Properties predicted by machine learning for known or invented materials (not calculations)

Formula & Functional & Remark & E [GPa] \\
\hline
a-Ba–Te–La–O (15.3 at.% Ba, 13.7 at.% Te, 11.3 at.% La and 59.7 at.% O) & ML-r²SCAN+rVV10 & a learned potential made the glass & 40.4 \\
amorphous N89B11 oxide & ML-r²SCAN+rVV10 & a learned potential made the glass & 37.3 \\
a-FeSiB (atomic ratio Fe:Si:B = 45:15:40) & ML-r²SCAN & a learned potential made the glass; the modulus is about 15% above a fully relaxed glass's & 216 \\
amorphous As18Ta67Se15 & ML-r²SCAN+rVV10 & a learned potential made the glass & 125 \\
CaTiLa metallic glass (atomic ratio Ca:Ti:La = 76:19:5) & ML-r²SCAN & a learned potential made the glass; the modulus is about 15% above a fully relaxed glass's & 19.7 \\
a-InGeSbSe (atomic ratio In:Ge:Sb:Se = 9:27:27:37) & ML-r²SCAN+rVV10 & a learned potential made the glass & 33.4 \\
AlCoSi metallic glass (atomic ratio Al:Co:Si = 46:45:9) & ML-r²SCAN & a learned potential made the glass; the modulus is about 15% above a fully relaxed glass's & 164 \\
a-Si–P–Al–Ca–O (11 at.% Si, 9.9 at.% P, 7.1 at.% Al, 7.4 at.% Ca and 64.7 at.% O) & ML-r²SCAN+rVV10 & a learned potential made the glass & 64 \\
amorphous Ta47Ni35Hf18 oxide & ML-r²SCAN+rVV10 & a learned potential made the glass & 108 \\
amorphous In81B19 oxynitride with 87% N & ML-r²SCAN+rVV10 & a learned potential made the glass & 97 \\
a-Si–Al–Ta–O (19.5 at.% Si, 7.7 at.% Al, 6.4 at.% Ta and 66.4 at.% O) & ML-r²SCAN+rVV10 & a learned potential made the glass & 71 \\
a-SiN0.613 (ρ = 2.551 g/cm³) & ML-r²SCAN+rVV10 & a learned potential made the glass & 167 \\
amorphous Si52Ti25B23 oxide & ML-r²SCAN+rVV10 & a learned potential made the glass & 54 \\
a-Zr–Hf–La–O (18.5 at.% Zr, 9.9 at.% Hf, 5.8 at.% La and 65.7 at.% O) & ML-r²SCAN+rVV10 & a learned potential made the glass & 128 \\
NiFe metallic glass (atomic ratio Ni:Fe = 79:21) & ML-r²SCAN & a learned potential made the glass; the modulus is about 15% above a fully relaxed glass's & 134 \\
a-SiN1.222 (ρ = 2.513 g/cm³) & ML-r²SCAN+rVV10 & a learned potential made the glass & 190 \\
a-SiC0.961 (ρ = 2.861 g/cm³) & ML-r²SCAN+rVV10 & a learned potential made the glass & 298 \\
a-Ti–Al–Ge–O (18.3 at.% Ti, 10.9 at.% Al, 6 at.% Ge and 64.9 at.% O) & ML-r²SCAN+rVV10 & a learned potential made the glass & 120 \\
a-Y–Hf–B–O (24.2 at.% Y, 10.6 at.% Hf, 3 at.% B and 62.1 at.% O) & ML-r²SCAN+rVV10 & a learned potential made the glass & 119 \\
amorphous Fe65Zr35 & ML-r²SCAN & a learned potential made the glass; the modulus is about 15% above a fully relaxed glass's & 103 \\
a-GeSeS (atomic ratio Ge:Se:S = 40:53:7) & ML-r²SCAN+rVV10 & a learned potential made the glass & 22.1 \\
a-AlCH (atomic ratio Al:C:H = 36:60:4, ρ = 2.944 g/cm³) & ML-r²SCAN+rVV10 & a learned potential made the glass & 307 \\
a-CuN (atomic ratio Cu:N = 81:19) & ML-r²SCAN & a learned potential made the glass; the modulus is about 15% above a fully relaxed glass's & 70 \\
a-AsSbTeSe (atomic ratio As:Sb:Te:Se = 13:34:20:33) & ML-r²SCAN+rVV10 & a learned potential made the glass & 20.0 \\
a-Ga–Hf–O (23.5 at.% Ga, 13.8 at.% Hf and 62.8 at.% O) & ML-r²SCAN+rVV10 & a learned potential made the glass & 125 \\
a-GeSiAsSe (atomic ratio Ge:Si:As:Se = 26:37:8:29) & ML-r²SCAN+rVV10 & a learned potential made the glass & 55 \\
amorphous Si69P23Ag8 oxide & ML-r²SCAN+rVV10 & a learned potential made the glass & 59 \\
a-Ta–Zr–Ga–O (13.7 at.% Ta, 10.1 at.% Zr, 8.8 at.% Ga and 67.5 at.% O) & ML-r²SCAN+rVV10 & a learned potential made the glass & 106 \\
amorphous N59Si41 at 2.986 g/cm³ & ML-r²SCAN+rVV10 & a learned potential made the glass & 263 \\
amorphous Co47B21Ti21Ta11 & ML-r²SCAN & a learned potential made the glass; the modulus is about 15% above a fully relaxed glass's & 182 \\
a-BC (atomic ratio B:C = 24:76, ρ = 2.338 g/cm³) & ML-r²SCAN+rVV10 & a learned potential made the glass & 301 \\
amorphous La52Co42Al6 oxide & ML-r²SCAN+rVV10 & a learned potential made the glass & 81 \\